Within ML-RPBE, the (110) surface of CaGaAlSe4 (I-4) is found to have an adsorption energy of O by RPBE of 0.65 eV.

amorphous Si0.64Sr0.28B0.08O1.222N0.305 was studied in ML-r2SCAN with HSE06's shift (remark: a learned potential made the glass; this method failed a lab check), where its estimated Tauc gap equals 5.49 eV.

Within ML-r²SCAN, Ga2WN4 (P21/m) is found to have an estimated band gap of 2.12 eV.

Sb2SiO5(100) (P21, No. 4) (from the bulk band edges) was studied in ML-HSE, where its ionization energy equals 6.82 eV.

Fm-3m BaF2(111) on P63/mmc GaSe(0001) was studied in ML-r2SCAN+rVV10 with HSE06 band edges, where its valence offset (film less substrate) equals -3.57 eV.

the BaMg2P2(0001) [P-3m1]/SnTe(100) [Fm-3m] heterojunction was studied in ML-r2SCAN+rVV10 with HSE06 band edges, where its valence offset (film less substrate) equals -1.09 eV.

A dilute Fe impurity in Mg (P63/mmc, No. 194) was studied in ML-r²SCAN, where its heat of solution from its element equals 1.01 eV.

La6Zn3Al (P21/m, No. 11) was studied in ML-r²SCAN, where its energy of formation equals -0.26 eV/atom.

amorphous Ti52Al33Fe15 oxide was studied in ML-r2SCAN+rVV10 (remark: a learned potential made the glass), where its density equals 3.88 g/cm³.

Within ML-HSE, the point defect Co_Mg in CaMg2N2 (P-3m1, No. 164) (remark: further charges may be stable) is found to have a transition level above valence band (0/-1) of 2.57 eV.

Within ML-r2SCAN+rVV10, amorphous 56.2Al2O3-29.7SiO2-14.1CaO (mol%) (remark: a learned potential made the glass) is found to have a Young's modulus of 121 GPa.

Within ML-r²SCAN, CaLa4ZnIn2Si4Pd3 (P-3m1) is found to have a plasma frequency of 2.63 eV.

Tb2Ge2O7 (C2/m) was studied in ML-r²SCAN, where its electronic permittivity equals 3.33.

DyOCl(001) (P4/nmm, No. 129) (from the bulk band edges) was studied in ML-HSE (remark: 4f levels left out), where its ionization energy equals 8.39 eV.

monolayer MoTe2 on Tl(0001) was studied in ML-r2SCAN+rVV10, where its unrelaxed work of separation equals 0.48 J/m².

Within ML-r²SCAN, (NO2)8(SbClF5)(SbF6)7 (Amm2) is found to have an electronic permittivity by r2SCAN of 2.08.

Within ML-HSE, Ba2YGaTe5 (Cmc21, No. 36) is found to have an electronic permittivity of 7.23.

Zr3Fe9Ir8Pt4 (R-3m, No. 166) was studied in ML-r²SCAN, where its estimated band gap equals 0.00 eV.

Within ML-r²SCAN, ordered KHf0.75Ti2.25N4 (Cm, No. 8) is found to have a phonon-limited resistivity at 300 K of 72 μΩ cm.

Within ML-r2SCAN+rVV10 with HSE06 band edges, the point defect Vac_Ag in Ag2CdSnTe3S (Cm, No. 8) (at the chemical potential limit most favorable to the defect) (remark: further charges may be stable) is found to have a formation energy with Fermi level in mid gap of 0.27 eV.

Sr4CuAg3O8 (P2/m, No. 10) was studied in ML-HSE, where its estimated band gap equals 0.00 eV.

Within ML-r2SCAN+U, Ni2SiO4 (Fd-3m, No. 227) is found to have a bulk modulus of 226 GPa.

BiRhO3 (I4/m, No. 87) was studied in ML-G0W0 with spin-orbit coupling, where its estimated band gap equals 1.20 eV.

Within ML-r²SCAN, a TiSi2/AlGaN2(10-10) Schottky contact is found to have an interface energy of 1.15 J/m².